# Approximate values from a learned model for real and hypothetical materials (not calculations)

ML-r2SCAN with HSE06 band edges run on Mg1 Na2 S12 Si5 [P-31c], titanium-for-magnesium substitution, in the growth that favours it most (remark: further charges may be stable) finished: defect formation energy at mid-gap = 0.36 eV
ML-r2SCAN with HSE06 band edges run on Nb3Sb2Te5 [I-43m], interstitial H, in the growth that favours it most (remark: further charges may be stable) finished: defect formation energy at mid-gap = 1.50 eV
ML-r2SCAN+rVV10 with HSE06 band edges run on Mg1 Se2 Zn1 [Pmn2_1], lithium-for-magnesium substitution, in the growth that favours it most (remark: further charges may be stable) finished: defect formation energy at mid-gap = 0.02 eV
ML-r2SCAN with HSE06 band edges run on Ag1 K3 O2 [Ibam], vanadium-for-potassium substitution, in the growth that favours it most (remark: further charges may be stable) finished: defect formation energy at mid-gap = 7.19 eV
ML-r2SCAN with HSE06 band edges run on Li4 Nb3 O12 Sb1 [R3], missing lithium atom, in the growth that favours it most (remark: further charges may be stable) finished: defect formation energy at mid-gap = 0.81 eV
ML-r2SCAN+rVV10 with HSE06 band edges run on Ag1 Al1 Hg2 Se4 [I-42m], missing mercury atom, in the growth that favours it most (remark: further charges may be stable) finished: defect formation energy at mid-gap = 1.29 eV
ML-r2SCAN+rVV10 with HSE06 band edges run on Ba1 Cu2 Ge1 Se4 [P3_121], chromium-for-copper substitution, in the growth that favours it most (remark: further charges may be stable) finished: defect formation energy at mid-gap = 1.44 eV
ML-r2SCAN+rVV10 with HSE06 band edges run on Mg2 S1 Se1 [Pna2_1], sulfur antisite on the selenium site, in the growth that favours it most (remark: further charges may be stable) finished: defect formation energy at mid-gap = 0.06 eV
ML-r2SCAN+rVV10 with HSE06 band edges run on K2 Mn1 Te2 [Ibam], manganese antisite on the tellurium site, in the growth that favours it most (remark: further charges may be stable) finished: defect formation energy at mid-gap = 2.70 eV
ML-r2SCAN with HSE06 band edges run on O12 Pb4 Ti1 Zr3 [P1], bromine-for-oxygen substitution, in the growth that favours it most (remark: further charges may be stable) finished: defect formation energy at mid-gap = 1.80 eV
ML-r2SCAN+rVV10 with HSE06 band edges run on InAs [F-43m], C on As's site, in the growth that favours it most (remark: further charges may be stable) finished: defect formation energy at mid-gap = 2.68 eV
an ML model of the study of a defect (r2SCAN+rVV10, against HSE06's band edges) run on Ca1 Hf3 O7 [R-3m], missing oxygen atom (remark: further charges may be stable) finished: defect formation energy at mid-gap under the most favorable growth conditions = -1.36 eV
ML-r2SCAN+rVV10 with HSE06 band edges run on GaInSb2 [I-42d], Sb on In's site, in the growth that favours it most (remark: further charges may be stable) finished: defect formation energy at mid-gap = 1.28 eV
ML-r2SCAN with HSE06 band edges run on Li1 Mg1 N1 [P2_1/c], interstitial nitrogen, in the growth that favours it most (remark: further charges may be stable) finished: defect formation energy at mid-gap = 2.98 eV
ML-r2SCAN+rVV10 with HSE06 band edges run on Hg6 Mg5 Se15 Zn4 [R-3], interstitial magnesium, in the growth that favours it most (remark: further charges may be stable) finished: defect formation energy at mid-gap = 0.74 eV
an ML model of the study of a defect (r2SCAN, against HSE06's band edges, with one trapped carrier's self-interaction removed) run on orthorhombic PbZrO3, ruthenium-for-zirconium substitution (remark: further charges may be stable) finished: defect formation energy at mid-gap under the most favorable growth conditions = 0.75 eV